Machine-learning estimates, not calculations

the HfO2(001) (tetragonal zirconia structure)/TiN(001) interface was studied in ML-predicted r2SCAN+rVV10 (remark: this method failed a lab check: a work of adhesion's change between two substrates), where its work of interfacial separation per unit area equals 1.02 J m-2.